Machine-learning estimates, not calculations

Q: What does ML-r2SCAN+rVV10 give for hexagonal V₂AlC (0001) grown on orthorhombic BaZnF₄ (110) (remark: this method failed a lab check: work of separation)?
A: The work of separation is 1.67 J m⁻².

Task: estimate the ML-r2SCAN+rVV10 result for pyrite-type PdAs₂ (111) grown on hexagonal MoP (0001).
Answer: work of separation 4.22 J m⁻²

Q: What does ML-r2SCAN+rVV10 give for body-centered cubic Ta (100) grown on normal spinel MgIn₂S₄ (100) (remark: this method failed a lab check: work of separation)?
A: The work of separation is 2.86 J m⁻².

Task: estimate the ML-r2SCAN+rVV10 result for R-3m RbYS2(0001) on R-3m RbLuS2(0001).
Answer: work of separation 1.27 J m⁻²

Q: What does ML-r2SCAN+rVV10 give for tetragonal Hf₃Si₂ (110) grown on cubic Fe (100)?
A: The work of separation is 4.73 J m⁻².

Task: estimate the ML-r2SCAN+rVV10 result for orthorhombic Cr₃C₂ (101) grown on hexagonal InGaO₃ (112̄0) (remark: this method failed a lab check: work of separation).
Answer: work of separation 2.66 J m⁻²

Task: estimate the ML-r2SCAN+rVV10 result for face-centered cubic Au (100) grown on hexagonal SrIn₂P₂ (0001) (remark: this method failed a lab check: work of separation).
Answer: work of separation 2.35 J m⁻²

Task: estimate the ML-r2SCAN+rVV10 result for cubic MgAu (100) grown on cubic BaMoO₃ (100).
Answer: work of separation 1.78 J m⁻²

Q: What does ML-r2SCAN+rVV10 give for P21/c MoO2(10-1) on Pnma NdBO3(011) (remark: this method failed a lab check: work of separation)?
A: The work of separation is 1.05 J m⁻².

Task: estimate the ML-r2SCAN+rVV10 result for tetragonal CuAu (001) grown on cubic NbO (100).
Answer: work of separation 3.82 J m⁻²

Task: estimate the ML-r2SCAN+rVV10 result for zinc-blende BN (111)B grown on orthorhombic BaI₂ (001).
Answer: work of separation 0.73 J m⁻²

Task: estimate the ML-r2SCAN+rVV10 result for cubic YSb (100) grown on hexagonal BeO (101̄0) (remark: this method failed a lab check: work of separation).
Answer: work of separation 1.13 J m⁻²

Task: estimate the ML-r2SCAN+rVV10 result for Re (0001) on top of Pd₂Si (0001) (remark: this method has passed no lab check, and failed one on pairs that react).
Answer: work of separation 3.62 J m⁻²

Task: estimate the ML-r2SCAN+rVV10 result for P63/mcm Hf5Ge3(0001) on F-43m CdS(111)B (remark: this method failed a lab check: work of separation).
Answer: work of separation 2.68 J m⁻²

Task: estimate the ML-r2SCAN+rVV10 result for bcc Cs (110) grown on anti-ThCr2Si2-type Gd₂BiO₂ (001).
Answer: work of separation 1.1 J m⁻²

Task: estimate the ML-r2SCAN+rVV10 result for Fddd TiGe2(111) on P42/mmc PtS(101) (remark: this method failed a lab check: work of separation).
Answer: work of separation 1.68 J m⁻²

Task: estimate the ML-r2SCAN+rVV10 result for orthorhombic ZnGeN₂ (010) grown on orthorhombic GeSe (001).
Answer: work of separation 1.03 J m⁻²

Q: What does ML-r2SCAN+rVV10 give for full-Heusler Co₂FeSi (111) grown on monoclinic NbSe₃ (001)?
A: The work of separation is 1.89 J m⁻².

Task: estimate the ML-r2SCAN+rVV10 result for hexagonal Co (0001) grown on monoclinic NbAs₂ (101̄).
Answer: work of separation 2.6 J m⁻²

Q: What does ML-r2SCAN+rVV10 give for monoclinic NbTe₂ (101̄) grown on hexagonal SrIn₂P₂ (0001) (remark: this method failed a lab check: work of separation)?
A: The work of separation is 0.8 J m⁻².

Q: What does ML-r2SCAN+rVV10 give for tetragonal MnIr (110) grown on cubic Nb₃Sn (110)?
A: The work of separation is 4.67 J m⁻².

Q: What does ML-r2SCAN+rVV10 give for D03 LaMg₃ (110) grown on antifluorite Ir₂P (110)?
A: The work of separation is 3.48 J m⁻².

Q: What does ML-r2SCAN+rVV10 give for body-centered cubic Ta (100) grown on cubic BeS (100) (remark: this method failed a lab check: work of separation)?
A: The work of separation is 3.1 J m⁻².

Task: estimate the ML-r2SCAN+rVV10 result for Cu3Au-type NbIr₃ (111) grown on cubic MgAg (110).
Answer: work of separation 3.37 J m⁻²